Properties predicted by machine learning for known or invented materials (not calculations):

TlAg$_2$GaS$_4$ (I$\bar{4}$)
functional: ML-r2SCAN+rVV10
rigidity modulus: 14 GPa

Cr2Sn3SiO11 (P-1)
functional: ML-r2SCAN+U
rigidity modulus: 113 GPa

TiO(SeO$_3$) (P1)
functional: ML-r2SCAN+rVV10
rigidity modulus: 34 GPa

Cu$_2$CaSiTe$_4$ (Pnma)
functional: ML-r2SCAN+rVV10
rigidity modulus: 16 GPa

K$_3$PtIn (P$\bar{3}$m1)
functional: ML-r²SCAN
rigidity modulus: 3.6 GPa

BaPd$_3$Ag$_9$ (C2/m)
functional: ML-r²SCAN
rigidity modulus: 29 GPa

Na$_2$Hf(BO$_3$)$_2$ (P3m1)
functional: ML-r²SCAN
rigidity modulus: 39 GPa

CsLu3Zr2Nb3Au3 (P4/mmm)
functional: ML-r²SCAN
rigidity modulus: 26 GPa

Ba$_5$Sn$_5$O$_{14}$ (Pbam)
functional: ML-r²SCAN
rigidity modulus: 70 GPa

SbLiSnS$_4$ (Imma)
functional: ML-r²SCAN
rigidity modulus: 22 GPa

C$_6$H$_{15}$ClN$_2$O (P2$_1$)
functional: ML-r2SCAN+rVV10
rigidity modulus: 7 GPa

Sr3InGa3 (C2/m)
functional: ML-r²SCAN
rigidity modulus: 23 GPa

Al$_4$Zr$_4$Ta$_2$Cr$_6$In$_2$C$_9$ (C2/m)
functional: ML-r²SCAN
rigidity modulus: 99 GPa

Mn$_9$Al$_4$Co$_3$ (Pnnm)
functional: ML-r²SCAN
rigidity modulus: 71 GPa

VTi$_8$ (I4/mmm)
functional: ML-r²SCAN
rigidity modulus: 31 GPa

SnTe5 (P2/m)
functional: ML-r²SCAN
rigidity modulus: 11 GPa

Mg$_5$Ir$_3$O$_{12}$ (P$\bar{6}$2m)
functional: ML-r²SCAN
rigidity modulus: 74 GPa

CuNi4AgTe2 (P1)
functional: ML-r²SCAN
rigidity modulus: 31 GPa

KTl(CO3)2 (C2/c)
functional: ML-r²SCAN
rigidity modulus: 19 GPa

AlMo$_2$(BO$_3$)$_3$ (P$\bar{3}$)
functional: ML-r2SCAN+U
rigidity modulus: 102 GPa

Mn$_7$Al$_3$ (P4/m)
functional: ML-r²SCAN
rigidity modulus: 58 GPa

Sc$_2$Zn$_3$Ga$_5$ (Cmc2$_1$)
functional: ML-r²SCAN
rigidity modulus: 45 GPa

LiPaWO$_6$ (R3)
functional: ML-r²SCAN
rigidity modulus: 54 GPa

TiAu$_3$Co$_4$ (P4/nmm)
functional: ML-r²SCAN
rigidity modulus: 48 GPa